Estimates, from a fitted model

Columns: ML-estimated polycrystalline Young's modulus [GPa]; ML-estimated volume per atom [Å³ per atom]
TiO0.098N0.882 (space group Fm-3m, no. 225) 430 9.73
Mn3FePd0.64Ge0.36 170 13.61
YGeYb (space group I4/mmm, no. 139) 100 25.3
SiFe4Sb12 140 21.7
HfS (space group Pm-3m) 190 17.07
Ti5Si2.9Al0.1 240 15.55
Sb0.7Tl0.3 37 30.2
Fe4B 240 10.37
SnCN2 59 14.91
Hf3Zr2C3N2 440 12.36
Cu2Ga0.04Ge0.96Se3 56 21.7
Ta0.54Co0.37Cd0.0882Mg0.0018 220 15.33
Ta4GaC3 340 12.55
LaMg5 51 26.2
Zn0.986Te0.755Sb0.2486B0.0104 64 27.8
Ag2S0.94O0.06 (space group P21/c) 30 18.86
Co0.48Pb0.52 (space group Fm-3m, no. 225) 120 18.29
AlSn3 50 24.6
BaTi(VO4)2 90 14.86
Ta7Co6 270 14.27
BaTiHN 90 16.49
Hf0.95Fe0.05N0.87 380 11.75
FeSiCu2 210 11.65
HfMn4CN4 (space group Fm-3m, no. 225) 250 10.25
Al0.97Fe0.03N 320 10.44
Ba2YNbS6 77 24.8
Gd2MgAl2O7 260 10.75
Ti0.96Hf0.04C0.97 450 10.69
Ti3Si0.57Ge0.43C2 320 12.09
AgCdInS3 44 24.5
AlFe12 200 12.04
Er2Ge2Se7 54 25.8